ML estimates for possibly hypothetical materials

With ML-r2SCAN+rVV10 with HSE06 band edges, we obtain for a lead dopant on a bismuth site (Pb_Bi) in Bi2Te2S in R-3m (remark: further charges may be stable) an ε(0/-1) − Ev of 0.0 eV. Calculations on a chlorine dopant on an oxygen site (Cl_O) in tri-alpha-PbO2-type ZnTa2O6 with ML-r2SCAN with HSE06 band edges (remark: further charges may be stable) yield an ε(0/-1) − Ev of 4.4 eV. Calculations on the nitrogen self-interstitial (N_i) in Li9Al2GaN6 in P21 with ML-HSE06 hybrid DFT (remark: further charges may be stable) yield an ε(0/-1) − Ev of 2.4 eV. With ML-HSE06 hybrid DFT, we obtain for P on Se's site in LiInSe2 in Pna21 (remark: further charges may be stable) an ε(0/-1) − Ev of 1.2 eV. Calculations on antisite barium on the arsenic sublattice (Ba_As) in BaZn2As2 in Pnma with ML-HSE06 hybrid DFT (remark: further charges may be stable) yield an ε(0/-1) − Ev of 0.4 eV. Calculations on a chromium dopant on a tellurium site (Cr_Te) in TeO2 in C2/c with ML-r2SCAN+rVV10 with HSE06 band edges (remark: further charges may be stable) yield an ε(0/-1) − Ev of 1.5 eV. With ML-HSE06 hybrid DFT, we obtain for N vacancy in BAl2N3 in Cc (remark: further charges may be stable) an ε(0/-1) − Ev of 4.5 eV. With ML-r2SCAN with HSE06 band edges, we obtain for a manganese dopant on an aluminum site (Mn_Al) in AlSbO4 in P3121 (remark: further charges may be stable) an ε(0/-1) − Ev of 3.8 eV.